Estimates for ideal, clean interfaces

TiSi₂(001) (Cmcm) on top of Nd₂O₃(0001) | ML-predicted r2SCAN+rVV10 (remark: this method failed a lab check: work of separation) | ideal work of separation 1.26 J/m2
Hf(0001) on top of Cu₂ZnSnS₄(100) | ML-predicted r2SCAN+rVV10 (remark: this method failed a lab check: work of separation) | ideal work of separation 2.99 J/m2
Ti₅Al₂C₃(0001) on top of NaYS₂(101̄4) | ML-predicted r2SCAN+rVV10 (remark: this method failed a lab check: work of separation) | ideal work of separation 1.58 J/m2
NbTe₄(110) on top of NbIr₃(110) | ML-predicted r2SCAN+rVV10 | ideal work of separation 2.54 J/m2
MgB₂(101̄1) on top of TaB(111) | ML-predicted r2SCAN+rVV10 | ideal work of separation 4 J/m2
Y₂BiO₂(101) on top of InSe(0001) (P6₃/mmc) | ML-predicted r2SCAN+rVV10 (remark: this method failed a lab check: work of separation) | ideal work of separation 0.56 J/m2
Zn(0001) on TaC(110) (rock salt structure) | ML-predicted r2SCAN+rVV10 (remark: this method has passed no lab check, and failed one on pairs that react) | ideal work of separation 2.82 J/m2
Mo₂B(101) on top of Pd₄Se(110) | ML-predicted r2SCAN+rVV10 | ideal work of separation 4.68 J/m2
BaMoO₄(001) on top of BaZnF₄(010) | ML-predicted r2SCAN+rVV10 | ideal work of separation 0.57 J/m2
V₃B₂(100) on top of K₂Te(110) | ML-predicted r2SCAN+rVV10 (remark: this method failed a lab check: work of separation) | ideal work of separation 0.98 J/m2
P42/mnm MnF2(100) on P-31m CdAs2O6(10-10) | ML-predicted r2SCAN+rVV10 | ideal work of separation 0.78 J/m2
P-6m2 NbN(10-11) on R-3m KLuS2(10-14) | ML-predicted r2SCAN+rVV10 (remark: this method failed a lab check: work of separation) | ideal work of separation 1.82 J/m2
Fm-3m TiC(100) on P63/mmc Ti2GaN(0001) | ML-predicted r2SCAN+rVV10 | ideal work of separation 4.35 J/m2
CoGa(110) on top of orthorhombic CsPbBr₃(010) | ML-predicted r2SCAN+rVV10 (remark: this method failed a lab check: work of separation) | ideal work of separation 0.62 J/m2
Ti₃AlN(110) on top of KDyS₂(101̄4) | ML-predicted r2SCAN+rVV10 (remark: this method failed a lab check: work of separation) | ideal work of separation 1.79 J/m2
InTe(100) on top of NbSe₂(0001) | ML-predicted r2SCAN+rVV10 | ideal work of separation 0.5 J/m2
CoAl(110) on a RuB₂(110) substrate | ML-predicted r2SCAN+rVV10 (remark: this method has passed no lab check, and failed one on pairs that react) | ideal work of separation 4.17 J/m2
MnSb(101̄0) on top of PdAs₂(110) | ML-predicted r2SCAN+rVV10 | ideal work of separation 1.69 J/m2
Ta₃Al₂C(100) on top of K₂PtCl₄(001) | ML-predicted r2SCAN+rVV10 (remark: this method failed a lab check: work of separation) | ideal work of separation 1.8 J/m2
Pt₃Sn(111) on a W-terminated WC(0001) substrate | ML-predicted r2SCAN+rVV10 (remark: this method has passed no lab check, and failed one on pairs that react) | ideal work of separation 4.8 J/m2
Be(0001) on a MgSiN₂(100) substrate | ML-predicted r2SCAN+rVV10 (remark: this method failed its lab check) | ideal work of separation 1.71 J/m2
Ca₂Ta₂O₇(110) on top of Cu₂O(110) | ML-predicted r2SCAN+rVV10 | ideal work of separation 1.33 J/m2
I4/mmm WSi2(101) on R-3m KNdTe2(10-11) | ML-predicted r2SCAN+rVV10 (remark: this method failed a lab check: work of separation) | ideal work of separation 0.76 J/m2
Fm-3m HoS(100) on R-3m CaCN2(01-12) | ML-predicted r2SCAN+rVV10 (remark: this method failed a lab check: work of separation) | ideal work of separation 0.77 J/m2